ML-r²SCAN+rVV10 with HSE06 band edges gives the HfRu(110) [Pm-3m]/BaTiO3(100) [P4mm] interface (remark: this method failed a lab check) an electron barrier of 0.13 eV.

ML-r²SCAN predicts that Ge and Nb on each other's sites in Nb3Ge5 (P-42_1m, No. 113) (charge: 0) has an energy to exchange two nearby atoms of 3.37 eV.

ML-r²SCAN+rVV10 predicts that a Sc(0001) coating on LiTaO3(10−10) (remark: this method failed a lab check) has a work of separation of 2.51 J/m².

an ML model of a dielectric-dependent hybrid with spin–orbit coupling predicts that the SrHfO3/BiScO3 interface (substrate: SrSn0.75Ti0.25O3(001)) (remark: this method failed a lab check) has an electron barrier from the first layer into the second of -1.59 eV.

ML-r²SCAN gives PtSiO4 (R-3m, No. 166) an electronic permittivity of 4.62.

ML-r²SCAN predicts that Y2ScAg2 (P4/mbm, No. 127) has a predicted band gap of 0.00 eV.

ML-r²SCAN+rVV10 predicts that a Si2N2O(110) [Cmc2_1]/ZrS2(0001) [P-3m1] junction (remark: this method failed a lab check) has a work of separation of 0.40 J/m².

an ML model of a dielectric-dependent hybrid with spin–orbit coupling predicts that the LaAl0.75Y0.25O3/BaTiO3 interface (substrate: La0.5Bi0.5GaO3(001)) (remark: this method failed a lab check) has an electron barrier from the first layer into the second of -2.84 eV.